Learned estimates of DFT results

When C on O's site in SnHPO4 (P21/c) is calculated with ML-r2SCAN+rVV10 with HSE06 band edges (remark: further charges may be stable), the charge-state transition level (1-/0) referenced to the VBM is 1.37 eV. When Y vacancy in YScB2N4 (R-3m) is calculated with ML-r2SCAN with HSE06 band edges (remark: further charges may be stable), the charge-state transition level (1-/0) referenced to the VBM is 0.93 eV. We ran ML-DD-RSH-CAM on a sulfur-on-fluorine substitution (SF) in monoclinic sodium hexafluoroscandate (remark: further charges may be stable) and found that its charge-state transition level (1-/0) referenced to the VBM is 7.68 eV. When platinum on the nickel site (PtNi) in Pt3Ni2S8 (Pbam, no. 55) is calculated with ML-HSE06 hybrid DFT (remark: further charges may be stable), the charge-state transition level (1-/0) referenced to the VBM is 1.11 eV. We ran ML-DD-RSH-CAM on a barium-on-aluminum substitution (BaAl) in spodumene (AlLiSi2O6) (remark: further charges may be stable) and found that its charge-state transition level (1-/0) referenced to the VBM is 3.41 eV. When an oxygen interstitial (O_i) in InOF (indium oxide fluoride) (P63mc, no. 186) is calculated with ML-HSE06 hybrid DFT (remark: further charges may be stable), the charge-state transition level (1-/0) referenced to the VBM is 2.60 eV. When F vacancy in PbAl(BO3)F2 (P-62c) is calculated with ML-r2SCAN with HSE06 band edges (remark: further charges may be stable), the charge-state transition level (1-/0) referenced to the VBM is 5.02 eV. When a chromium-on-gallium substitution (CrGa) in GaLa3O6 (Cmc21, no. 36) is calculated with ML-r2SCAN with HSE06 band edges (remark: further charges may be stable), the charge-state transition level (1-/0) referenced to the VBM is 4.08 eV. When an aluminum-on-lead substitution (AlPb) in PbNa8O6 (R-3, no. 148) is calculated with ML-r2SCAN with HSE06 band edges (remark: further charges may be stable), the charge-state transition level (1-/0) referenced to the VBM is 1.94 eV. When a phosphorus interstitial (P_i) in In4Al2Th3Ba3P12 (R3m, no. 160) is calculated with ML-r2SCAN+rVV10 with HSE06 band edges (remark: further charges may be stable), the charge-state transition level (1-/0) referenced to the VBM is 0.66 eV. When a magnesium-on-aluminum substitution (MgAl) in AlSb (aluminium antimonide) (P63mc, no. 186) is calculated with ML-r2SCAN+rVV10 with HSE06 band edges (remark: further charges may be stable), the charge-state transition level (1-/0) referenced to the VBM is 0.04 eV. We ran ML-DD-RSH-CAM on Na vacancy in Na2Th2Ag2Se3S3 (P1) (remark: further charges may be stable) and found that its charge-state transition level (1-/0) referenced to the VBM is 0.17 eV.